These calculated values have been blurred a little, so none is exact

Q: What does approximate HSE06 give for Pt substituting for Si next to a F atom at an interstitial site in diamond cubic Si (Fd-3m)?
A: The transition level below conduction band (0/-1) is 0.7 eV.

Q: What does approximate HSE06 give for Al on Si's site next to interstitial H in α-quartz SiO2 (remark: Al_Si–H_i(-2) is lower with its parts further apart)?
A: The energy of the 0/-2 transition below the conduction band bottom is 1.34 eV.

Q: What does approximate HSE06 give for a complex of F on the O site and an extra, interstitial O atom in o-HfO2 (Pca21) (remark: the host may rearrange around F_O–O_i(+2); the host may rearrange around F_O–O_i(+1))?
A: The E_C − ε(+2/+1) is 5.53 eV.

Task: estimate the approximate HSE06 result for a H interstitial in cubic Sc2O3.
Answer: distance of the +1/-1 level below the conduction band 1.77 eV

Task: estimate the approximate HSE06 result for a complex of nitrogen on the arsenic site and silicon replacing a gallium atom in zinc-blende GaAs.
Answer: +1/-1 thermodynamic level below the CBM 0.03 eV

Q: What does approximate HSE06 give for the nearest-neighbour pair of Sc at a site normally held by Al and B at a site normally held by Al in wurtzite AlN?
A: The distance of the 0/-1 level below the conduction band is -0.05 eV.

Q: What does approximate HSE06 give for one Sr atom in place of a host Zr atom and C at a site normally held by O side by side in monoclinic ZrO2 (P21/c)?
A: The depth of the -1/-2 level below the CBM is 1.48 eV.

Task: estimate the approximate HSE06 result for a lithium atom occupying a gallium site beside cadmium at a gallium site in wurtzite GaN (remark: the host may rearrange around Cd_Ga–Li_Ga(0)).
Answer: CBM-referenced depth of ε(0/-2) 2.59 eV

Q: What does approximate HSE06 give for substitutional As on the Ge sublattice next to a V_Ge vacancy in α-Ge?
A: The charge transition level (-2/-3) below the conduction band minimum is 0.04 eV.

Task: estimate the approximate HSE06 result for a complex of fluorine on the carbon site and germanium replacing a silicon atom in 4H-SiC (P63mc).
Answer: +3/+1 thermodynamic level below the CBM 2.21 eV

Q: What does approximate HSE06 give for Al on Y's site next to F on O's site in bixbyite Y2O3?
A: The +2/+1 thermodynamic level below the CBM is 5.03 eV.

Task: estimate the approximate HSE06 result for a single N atom replacing O adjacent to one Ga atom in place of a host Al atom in θ-Al2O3.
Answer: charge transition level (+3/+1) below the conduction band minimum 7.2 eV

Task: estimate the approximate HSE06 result for P on Si's site next to P on Si's site in hafnon (HfSiO4).
Answer: depth of the 0/-2 level below the CBM 1.31 eV

Task: estimate the approximate HSE06 result for the Mg-on-Ga substitution in the first coordination shell of Hf occupying one Ga site in monoclinic Ga2O3.
Answer: depth of the +1/0 level below the CBM 3.88 eV